Machine-learning estimates, not calculations

A Be–F defect pair (Be_{Hf}–F_{i}) in orthorhombic hafnium(IV) oxide (Pca2_1) was studied in ML-estimated HSE06, where its binding energy (positive if they attract) (between neutral defects) equals 1.84 eV.